# A fitted model's guesses for known or invented materials (not simulated directly)

ML-DFT (r2SCAN) run on Ni5Pd10Pt2Tm (space group P63/mmc, no. 194) finished: real part of the dielectric function at 633 nm = -9.2
ML-r2SCAN+U run on neodymium gallate (NdGaO3) (space group P31m, no. 157), at 300 K finished: phonon frequency below which 90% of the heat is carried = 204 cm^-1